# Approximate values from a learned model for real and hypothetical materials

1. CrPd9Al2 [P4/mmm]: ML-r2SCAN Poisson ratio 0.36
2. K2InNpO6 [Fm-3m]: ML-r2SCAN distance to the next valence band 0.00 eV
3. trigonal Ni₅Ir₂Pd₃Pt₅Rh₅ [P312, No. 149]: ML-r2SCAN volume 14 Å³/atom
4. monoclinic MgFe₁₃P₂Ir₃Pd₅ [C2/c, No. 15]: ML-r2SCAN elastic constant (C13) 124 GPa
5. Mg3Pt2AgIn3 [P-62m]: ML-r2SCAN lowest plasmon 12 eV
6. monoclinic Sr₂Pt [C2/m, No. 12]: ML-r2SCAN resistivity times mean free path 36 ×10⁻¹⁶ Ω m²
7. Sr2MgGe2O7 [P-421m], Sb on Ge's site: ML-r2SCAN with HSE06 band edges (remark: further charges may be stable) transition level below conduction band (0/-1) 1.6 eV
8. Y2PbO2 [I4/mmm]: ML-r2SCAN resistivity times mean free path along best axis 16 ×10⁻¹⁶ Ω m²
9. triclinic Sr₂H₂ClBr [P1̄, No. 2]: ML-r2SCAN+rVV10 shifted to the HSE06 gap refractive index at long wavelengths 1.8
10. Ti5OsNi4 [P4/mmm]: ML-r2SCAN interband ε2 (3 eV) 23
11. orthorhombic SrAg₂VS₄ [I222, No. 23]: ML-r2SCAN elastic constant (C13) 37 GPa
12. rhombohedral SrAuPdCu [R3m, No. 160]: ML-r2SCAN elastic constant (C44) 20 GPa